{"compound": "AgMg(110) on S-ended Ti2SC(0001) (211 MAX structure)", "method": "ML-r²SCAN+rVV10", "remark": "this method failed a lab check", "work of separation [J/m²]": 1.77}
{"compound": "Ba2InZrO6", "space_group": "Fm-3m", "method": "ML-HSE", "estimated band gap [eV]": 0.00}
{"compound": "a-Ga0.2Si0.15Te0.19Se0.46", "method": "ML-HSE", "remark": "a learned potential made the glass", "estimated E_gap (excl. tail states) [eV]": 2.12}
{"compound": "a-Ga0.28Ge0.09S0.63", "method": "an ML model of a learned potential", "ρ_mass [g/cm^3]": 3.07}
{"compound": "3C-SiC(001)–La2Sb interface", "method": "ML-r²SCAN", "energy per unit interface area [J/m²]": 1.43}
{"compound": "AlN(0001)–LaGa2 interface", "method": "ML-r²SCAN with HSE06 band edges", "remark": "this method failed a lab check", "electron barrier height [eV]": 2.28}
{"compound": "Cd2SnBi4TeS8", "space_group": "C2/c", "system": "(001) slab", "method": "ML-r²SCAN+rVV10", "valence band maximum below the vacuum level [eV]": 5.19}
{"compound": "Ba12Hf2GeO18", "space_group": "Pnnm", "method": "ML-PBEsol+U", "high-frequency dielectric constant ε_∞": 4.07}
{"compound": "body-centered cubic Nb", "system": "copper dissolved at low concentration", "method": "ML-r²SCAN", "E_sol relative to the pure solute element [eV]": 0.46}
{"compound": "V2N", "space_group": "Pbcn", "system": "(001) surface", "method": "ML-r²SCAN", "electron work function [eV]": 3.61}
{"compound": "Ba3Pm2O6", "space_group": "I4/mmm", "method": "ML-r²SCANh", "high-frequency dielectric constant ε_∞": 3.74}
{"compound": "FeNi2Zn", "space_group": "Pmma", "system": "(101) slab", "method": "ML-r²SCAN", "specific surface energy [J/m²]": 2.08}
{"compound": "Be4BAsS4", "space_group": "R3m", "method": "ML-GW (G0W0 from r²SCAN)", "estimated band gap [eV]": 3.08}
{"compound": "Ba2Ti3O8", "space_group": "C222_1", "system": "temperature: 300", "method": "ML-r²SCAN", "lattice contribution to the thermal conductivity at 300 K (directional average, single isotope per element, r2SCAN + BTE) [W/m·K]": 1.79}
{"compound": "Ag3HfF7", "space_group": "Cm", "method": "ML-r²SCAN", "high-frequency dielectric constant ε_∞": 2.90}
{"compound": "Ta3NbAlCr2Sn", "space_group": "P4_2/n", "method": "ML-r²SCAN", "formation enthalpy [eV per atom]": -0.04}